| crystal | symmetry | functional | largest spin moment within a sphere [μB] |
|---|---|---|---|
| tetragonal Mn2NiIr | I-4m2 | ML-r2SCAN | 3.56 |
| monoclinic SrVTe3 | P21/m | ML-r2SCAN | 1.78 |
| orthorhombic LiV3(PO4)3 | Ima2 | ML-r²SCAN+U | 1.85 |
| hexagonal Zr5FeO3 | P-62m | ML-r2SCAN | 1.71 |
| Ni3PdO | Pm-3m | ML-r2SCAN | 0.75 |
| AlPtRuO6 | C2/c | ML-r²SCAN+U | 1.43 |
| CaCoO(SbO4) | P212121 | ML-r²SCAN+U | 2.68 |
| V(SO4)F | C2/c | ML-r²SCAN+U | 1.54 |
| hexagonal V2Ni3Sn | P63/mmc | ML-r2SCAN | 1.77 |
| tetragonal NiIr3Ag2 | P4/mmm | ML-r2SCAN | 0.71 |
| trigonal Ag2RuF8 | P-3m1 | ML-r²SCAN+U | 1.41 |
| triclinic FeAl3O8 | P-1 | ML-r²SCAN+U | 2.77 |
| NiAl2ThO6 | C2/c | ML-r²SCAN+U | 1.71 |
| cubic RbNiH3 | Pm-3m | ML-r2SCAN | 0.92 |
| Cr4OF11 | P1 | ML-r²SCAN+U | 2.43 |
| orthorhombic CaMnF4 | Cmmm | ML-r2SCAN | 4.26 |
| tetragonal La5Co3Pd5Ru2Pt3Rh2 | P4mm | ML-r2SCAN | 2.07 |
| MFM-300(V(III)) (C16H8O10V2) | - | ML-r²SCAN+rVV10 | 0.91 |
| orthorhombic Mo5Fe6Al | Immm | ML-r2SCAN | 2.49 |
| tetragonal Al10ZnNi4Pd2 | P4/mmm | ML-r2SCAN | 0.37 |
| rhombohedral Y2NiMnO6 | R-3 | ML-r²SCAN+U | 2.55 |
| tetragonal NbVPd2 | P4/mmm | ML-r2SCAN | 1.69 |
| V2Cr2Pd | P4/mbm | ML-r2SCAN | 2.31 |
| orthorhombic ScZrCo | Cmc21 | ML-r2SCAN | 0.98 |
| ZrCo2Zn9 | I41/amd | ML-r2SCAN | 1.36 |
| Mn7Co | Im-3m | ML-r2SCAN | 3.78 |
| LiFe(PO4)F | Pbcn | ML-r²SCAN+U | 4.03 |
| NiRh3Pt | Cmcm | ML-r2SCAN | 0.89 |
| tetragonal NiCu2F6 | P42/mnm | ML-r2SCAN | 1.60 |
| Mn2Fe2PtCu2 | C2/m | ML-r2SCAN | 3.65 |
| orthorhombic MnNi7Pd16S8O48 | Pcca | ML-r²SCAN+U | 3.88 |
| monoclinic LiCoP2O7 | P21 | ML-r²SCAN+U | 3.09 |